Estimated by a model fitted to DFT

surrogate r2SCAN+rVV10 predicts that Ir(111) on a TiO2-terminated BaTiO3(001) substrate (remark: this method failed a lab check: a work of adhesion's change between two substrates) has an ideal work of separation (W_sep) of 1.71 J/m^2.

surrogate r2SCAN+rVV10 predicts that cubic Nb(100) on an orthorhombic SrSnO3(010) substrate (remark: this method failed a lab check: work of separation) has a separation work of 3.55 J/m^2.

surrogate r2SCAN+rVV10 gives cubic LiTl(110) on an orthorhombic LaYO3(001) substrate (remark: this method failed a lab check: work of separation) a separation work of 1.21 J/m^2.

surrogate r2SCAN+rVV10 gives Pm-3m TaIr3(100) on F-43m ZnSe(110) (remark: this method failed a lab check: work of separation) a separation work of 2.18 J/m^2.

surrogate r2SCAN+rVV10 gives cubic Sc3InN(110) on a tetragonal Mo5Si3(100) substrate a separation work of 3.02 J/m^2.

surrogate r2SCAN+rVV10 gives Pnma LaScO3(100) on Fm-3m CaO(100) a separation work of 1.07 J/m^2.

surrogate r2SCAN+rVV10 gives I4/mmm Pa(101) on I-42m Ag2BaGeS4(110) (remark: this method failed a lab check: work of separation) a separation work of 2.75 J/m^2.

surrogate r2SCAN+rVV10 gives cubic Rh(110) on a rhombohedral LaAlO3(0001) substrate (remark: this method failed a lab check: work of separation) a separation work of 1.17 J/m^2.

surrogate r2SCAN+rVV10 predicts that hexagonal Ti3AlC2(0001) on a rhombohedral RbHoSe2(0001) substrate (remark: this method failed a lab check: work of separation) has a separation work of 0.34 J/m^2.

surrogate r2SCAN+rVV10 predicts that hexagonal Nb2AlC(0001) on an orthorhombic NiSi(011) substrate has a separation work of 4.83 J/m^2.

surrogate r2SCAN+rVV10 gives orthorhombic Cu3Al(100) on a hexagonal AlTi4N3(0001) substrate a separation work of 4.3 J/m^2.

surrogate r2SCAN+rVV10 gives F-43m ZnSe(110) on Cmcm InI(010) a separation work of 0.28 J/m^2.

surrogate r2SCAN+rVV10 gives hexagonal Mg(0001) on a cubic TmIn3(111) substrate a separation work of 1.54 J/m^2.

surrogate r2SCAN+rVV10 predicts that P-6m2 NbN(10-10) on Cmcm YGe3(001) has a separation work of 1.48 J/m^2.

surrogate r2SCAN+rVV10 gives tetragonal CrO2(110) on an orthorhombic VB(010) substrate a separation work of 4.05 J/m^2.

surrogate r2SCAN+rVV10 predicts that cubic TbMg(100) on a cubic Rh2P(100) substrate has a separation work of 4.65 J/m^2.